Approximate values from a learned model (not simulated directly)

compound & functional & remark & hole barrier from the first layer into the second [eV] \\
\hline
Al0.75Ga0.25As0.875P0.125/AlAs0.625P0.375 on InP(001) & ML-HSE06 + SOC & this method failed a lab check & 0.2 \\